Formula & Symmetry & Case & Functional & Ionization potential [eV] \\
\hline
TaSbO5 & C2/c & (110) surface & ML-r2SCAN & 7.99 \\
GeBr2 & Pnma & (112) surface & ML-r2SCAN+rVV10 & 6.41 \\
MgBeSb4 & F222, #22 & (101) surface & ML-r2SCAN+rVV10 & 4.73 \\
Mg4SiN4 & P21/c, #14 & (001) surface & ML-r2SCAN & 3.65 \\